| formula | space group | system | method | ionization potential [eV] |
|---|---|---|---|---|
| Cu$_2$HfO$_3$(001) slab | C2 | - | ML-r2SCAN | 5.1 |
| Cu14P2Se9O3 | Pna21 | (100) surface | ML-r2SCAN+rVV10 | 5.2 |
| CdSi$_7$P$_2$(001) slab | I$\bar{4}$m2 | - | ML-r2SCAN | 3.7 |
| Th(SO4)(TeO3) | P21/c | (010) surface | ML-r2SCAN | 7.5 |
| Pd$_2$CdGeSe$_2$O$_2$(001) slab | C2 | - | ML-r2SCAN | 5.6 |
| ordered Ba$_{0.4}$Ca$_{0.6}$O(131) slab | C2/m | - | ML-r2SCAN | 3.5 |
| BaCeO$_3$(011) slab | Pnma | - | ML-r2SCAN | 4.3 |
| Ra4MgO5 | I4 | (130) surface | ML-r2SCAN | 2.8 |